Estimates from a network trained on simulations for materials that may not exist (not simulated directly).

We ran ML-r²SCAN on Mn4Nb2AlGaFe (I-4m2) and found that its Poisson ratio is 0.24.